Predictions of a model fitted to DFT (not simulated directly).

Crystal & Space group & Theory & Intrinsic resistivity at 300 K [μΩ·cm] \\
\hline
Pd$_6$Sr$_5$Ge$_6$ & Cmmm & ML-r2SCAN & 44.4 \\
Ga$_3$Ge$_2$ & I4/mmm & ML-r2SCAN & 12.3 \\
V$_2$OS$_3$ & P$\bar{1}$ & ML-r2SCAN & 129 \\
K2AgAu2 & Imm2 & ML-r2SCAN & 16.4 \\
Rh$_{10}$Ag$_3$Ni$_8$Ga$_3$Ca$_{18}$ & P$\bar{4}$3m & ML-PBEsol & 40.5 \\
Nb$_5$Br$_3$ & Pnma & ML-PBEsol & 154 \\
Hf$_3$In & P6$_3$/mmc & ML-r2SCAN & 49 \\
RbIr2 & Imma & ML-PBEsol + spin-orbit coupling & 39.1 \\